Properties predicted by machine learning:

At the ML-r2SCAN+rVV10 level, AgAlSe2(101) (I-42d) deposited on Ti(0001) (P63/mmc) (remark: this method failed a lab check) shows a separation work of 2.51 J m⁻².
According to ML-r2SCAN meta-GGA, the CoGa–ZnO(0001) interface has an interfacial energy per unit area (γ_int) of 1.03 J m⁻².
According to ML-r2SCAN meta-GGA, tetragonal Nb2V3Ru2Rh (space group P4/mmm) has an estimated band gap of 0.00 eV.
According to ML-r2SCAN and PBEsol+U, tetragonal Ca2KFeO3S (space group P4/nmm) has a high-frequency dielectric constant ε_∞ of 4.75.
At the ML-r2SCAN+rVV10 level, NbC(100) (Fm-3m) deposited on W(110) (Im-3m) (remark: this method failed a lab check) shows a separation work of 3.93 J m⁻².
At the ML-r2SCAN+rVV10 level, orthorhombic SrLaAgTeSe2 (space group Cmcm) shows a m_e* of 0.92 m_0.
At the ML-r2SCAN with HSE06 band edges level, Li on Zn's site in CaZn3O4 (space group Cm) (in the growth that favours it most) (remark: further charges may be stable) shows a ΔH_f (E_F = E_VBM + E_g/2) of 0.73 eV.
According to ML-r2SCAN meta-GGA, orthorhombic strontium tungsten oxide (space group Cmmm) has an estimated band gap of 2.70 eV.